To the reader: each result here is what a machine-learned model estimates the named functional would give, not a calculation or measurement. Some random noise has been added.

The binding energy (energy released when two neutral defects form a neutral pair) for a complex of the Ni interstitial and one Zr atom in place of a host Si atom at nearest-neighbour separation in silicon, according to ML-predicted HSE06, is 2.0 eV.
For Al substituting for Si and the Cr_i defect side by side in SiGe, ordered as zinc blende (the real alloy is random), ML-predicted HSE06 gives the neutral-state binding energy as about 1.47 eV.
For reference, the ML-predicted HSE06 neutral binding energy (referenced to the two isolated neutral defects, positive if pairing is favoured) for substitutional Cd on the Ge site and the Sn_Si substitutional defect in adjacent positions in the SiGe, ordered as zinc blende (the real alloy is random) lattice is about 0.4 eV.
Next is the nearest-neighbour configuration of the B interstitial and the Pt_i defect in SiGe (F-43m) (remark: all defects neutral), where ML-predicted HSE06 puts the defect-pair binding energy at 1.6 eV.
The entry for an interstitial Nb atom attached to a monovacancy with one Te substituted in its first shell in germanium records the ML-predicted HSE06 trapping energy (energy released when the neutral cluster binds one more neutral interstitial) as about 2.39 eV.
According to ML-predicted HSE06, the neutral-pair binding energy for Ru at an interstitial site as a nearest neighbour of a single Ag atom replacing Si in SiGe, ordered as zinc blende (the real alloy is random) equals about 1.6 eV.
In the case of a substitutional In atom immediately neighbouring an extra F atom between lattice sites in Ge (Fd-3m), the pair binding strength (energy by which the neutral pair lies below its separate neutral constituents) from ML-predicted HSE06 is about 0.4 eV.
